Learned estimates of DFT results for known or invented materials

ML-r2SCAN+rVV10 run on Te-Si-Sn glass (26 at.% Si and 9 at.% Sn, balance Te) (remark: a learned potential made the glass) finished: formation energy per atom (E_form) = 0.00 eV/atom
ML-r2SCAN+rVV10 run on amorphous Zr97Sr3 oxide (remark: a learned potential made the glass) finished: formation energy per atom (E_form) = -3.66 eV/atom
ML-r2SCAN+rVV10 run on Si-Te glass (42 at.% Te, balance Si) (remark: a learned potential made the glass) finished: formation energy per atom (E_form) = 0.09 eV/atom
ML-r2SCAN run on glassy Zr7B3 (remark: a learned potential made the glass) finished: formation energy per atom (E_form) = -0.21 eV/atom
ML-r2SCAN+rVV10 run on indium tungsten germanium tin oxide glass (W/(In+W+Ge+Sn) = 0.25, Ge/(In+W+Ge+Sn) = 0.14, Sn/(In+W+Ge+Sn) = 0.11) (remark: a learned potential made the glass) finished: formation energy per atom (E_form) = -1.93 eV/atom
ML-r2SCAN+rVV10 run on hydrogen glass (ρ = 2.771 g/cm³) (remark: a learned potential made the glass) finished: formation energy per atom (E_form) = -0.30 eV/atom
ML-r2SCAN+rVV10 run on Ga-H-B-O glass (36 at.% H, 11 at.% B and 3 at.% O, balance Ga, ρ = 1.690 g/cm³) (remark: a learned potential made the glass) finished: formation energy per atom (E_form) = -0.04 eV/atom
ML-r2SCAN+rVV10 run on silicon boron titanium oxide glass (B/(Si+B+Ti) = 0.42, Ti/(Si+B+Ti) = 0.15) (remark: a learned potential made the glass) finished: formation energy per atom (E_form) = -2.83 eV/atom
ML-r2SCAN+rVV10 run on amorphous Mo oxynitride with 46% N (remark: a learned potential made the glass) finished: formation energy per atom (E_form) = -1.44 eV/atom
ML-r2SCAN+rVV10 run on zinc silicon zirconium gallium oxide glass (Si/(Zn+Si+Zr+Ga) = 0.2, Zr/(Zn+Si+Zr+Ga) = 0.12, Ga/(Zn+Si+Zr+Ga) = 0.07) (remark: a learned potential made the glass) finished: formation energy per atom (E_form) = -2.26 eV/atom
ML-r2SCAN+rVV10 run on niobium tellurium oxide glass (Te/(Nb+Te) = 0.3) (remark: a learned potential made the glass) finished: formation energy per atom (E_form) = -2.37 eV/atom
ML-r2SCAN+rVV10 run on Se-S-P glass (32 at.% S and 17 at.% P, balance Se) (remark: a learned potential made the glass) finished: formation energy per atom (E_form) = 0.02 eV/atom
ML-r2SCAN+rVV10 run on aluminum tin silicon oxide glass (Sn/(Al+Sn+Si) = 0.18, Si/(Al+Sn+Si) = 0.08) (remark: a learned potential made the glass) finished: formation energy per atom (E_form) = -2.86 eV/atom
ML-r2SCAN+rVV10 run on zinc germanium indium oxide glass (Ge/(Zn+Ge+In) = 0.22, In/(Zn+Ge+In) = 0.15) (remark: a learned potential made the glass) finished: formation energy per atom (E_form) = -1.66 eV/atom
ML-r2SCAN+rVV10 run on amorphous Ti64Ta25La11 oxide (remark: a learned potential made the glass) finished: formation energy per atom (E_form) = -3.30 eV/atom
ML-r2SCAN+rVV10 run on amorphous Ta49Bi40Fe11 oxide (remark: a learned potential made the glass) finished: formation energy per atom (E_form) = -2.41 eV/atom
ML-r2SCAN+rVV10 run on amorphous C86Ti7Si7 at 2.232 g/cm³ (remark: a learned potential made the glass) finished: formation energy per atom (E_form) = 0.43 eV/atom
ML-r2SCAN+rVV10 run on lead lanthanum scandium oxide glass (La/(Pb+La+Sc) = 0.31, Sc/(Pb+La+Sc) = 0.11) (remark: a learned potential made the glass) finished: formation energy per atom (E_form) = -2.31 eV/atom
ML-r2SCAN+rVV10 run on amorphous Ti50Si28Au22 oxide (remark: a learned potential made the glass) finished: formation energy per atom (E_form) = -2.83 eV/atom
ML-r2SCAN+rVV10 run on S-Ge-Se glass (32 at.% Ge and 25 at.% Se, balance S) (remark: a learned potential made the glass) finished: formation energy per atom (E_form) = -0.24 eV/atom
ML-r2SCAN+rVV10 run on amorphous Ti41Hf21Al20Zr18 oxide (remark: a learned potential made the glass) finished: formation energy per atom (E_form) = -3.45 eV/atom
ML-r2SCAN+rVV10 run on indium titanium oxide glass (Ti/(In+Ti) = 0.34) (remark: a learned potential made the glass) finished: formation energy per atom (E_form) = -2.38 eV/atom
ML-r2SCAN+rVV10 run on amorphous Zr54Ti21La17Sr8 oxide (remark: a learned potential made the glass) finished: formation energy per atom (E_form) = -3.62 eV/atom
ML-r2SCAN+rVV10 run on Zr-S-Sb glass (18 at.% S and 16 at.% Sb, balance Zr) (remark: a learned potential made the glass) finished: formation energy per atom (E_form) = -0.87 eV/atom